Approximate values: calculated results with some random noise added.

Modelling the complex formed by a W dopant on a Hf site and a vacant Hf site in HfZrO₄ (Pc, ordered alloy phase) (remark: W_Hf–v_Hf(-5) may not be converged; some electrons of W_Hf–v_Hf(-7) may be the host's own; W_Hf–v_Hf(-7) may not be converged; W_Hf–v_Hf can rearrange into a lower defect; a level of W_Hf–v_Hf may be missing) with approximate PBE0, one finds that the transition level above valence band (-5/-7) is about 5.4 eV.
According to approximate r2SCAN, the transition level above valence band (0/-2) for the complex formed by a P dopant on a Si site and the H interstitial in alpha-quartz SiO₂ (remark: the host may rearrange around P_Si–H_i(-2)) equals about 6.09 eV.
Q: What is the approximate HSE06 transition level above valence band (-2/-3) for the complex formed by a C dopant on an O site and a W dopant on a Hf site in baddeleyite-type HfO₂ (remark: C_O–W_Hf can rearrange into a lower defect)? A: 5.59 eV.
The approximate PBE0 data give the transition level above valence band (-1/-2) for the complex formed by a B dopant on a Si site and a B dopant on a Si site in alpha-quartz SiO₂ as about 4.49 eV.
